Machine-learning estimates, not calculations

Within ML-r2SCAN+rVV10, RuO2(101) with a Ti(10-10) overlayer is found to have a work of separation of 7.23 J/m².
Within ML-r2SCAN+rVV10, Ca4Bi2O(001) with a TmIn3(100) overlayer (remark: this method failed a lab check: work of separation) is found to have a work of separation of 1.18 J/m².